Estimates for ideal, clean interfaces

1. Ti3O(10-10) on a tetragonal MoO2(100) substrate: ML-predicted r2SCAN+rVV10 work of separation 3.42 J m⁻²
2. TiTe2(0001) on a LaSn3(111) substrate: ML-predicted r2SCAN+rVV10 work of separation 0.75 J m⁻²
3. TiC(100) on a Ru(0001) substrate: ML-predicted r2SCAN+rVV10 work of separation 3.76 J m⁻²
4. Hf(0001) on a BiTaO4(010) substrate: ML-predicted r2SCAN+rVV10 (remark: this method failed a lab check: work of separation) work of separation 2.28 J m⁻²
5. La(111) in contact with Sn-terminated Ti2SnC(0001): ML-predicted r2SCAN+rVV10 (remark: this method has passed no lab check, and failed one on pairs that react) work of separation 2.67 J m⁻²
6. Pm-3m ScAl3(110) on Fm-3m Co2MnGa(110): ML-predicted r2SCAN+rVV10 work of separation 3.67 J m⁻²
7. PrMg2(111) on a WC(10-11) substrate: ML-predicted r2SCAN+rVV10 work of separation 3.09 J m⁻²
8. TiSb2(101) on a Ba3V2O8(01-15) substrate: ML-predicted r2SCAN+rVV10 (remark: this method failed a lab check: work of separation) work of separation 1.14 J m⁻²